KTmBr4 (C2/c), (20-1) surface by ML-r2SCAN+rVV10 (remark: 4f levels left out) -> ionisation energy 6.92 eV
Ir(110)/SnSe monolayer contact by ML-r2SCAN+rVV10 -> work of separation without relaxation 3.77 J/m2
amorphous Ge₉In₆Sb₂Se₈₃ by ML-r2SCAN+rVV10 (remark: a learned potential made the glass) -> Young's modulus of elasticity 15.0 GPa
BiCuOTe (P4/nmm) by ML-r2SCANh -> ε_s 111
V₅Si₁₂ (R3̄m) by ML-r²SCAN -> electrical resistivity at 300 K 41.0 μΩ-cm
Al₉Ni₃Sr₂ (Cmcm), neutral nickel-site vacancy, Ni-rich limit by ML-r²SCAN -> formation enthalpy 2.35 eV
Sc₆Ge₂CTe₃ (C2/m) by ML-HSE06 -> predicted E_gap 0.00 eV
Mo₄Nb₃Ti (Pmmm) by ML-r²SCAN -> compression modulus 213 GPa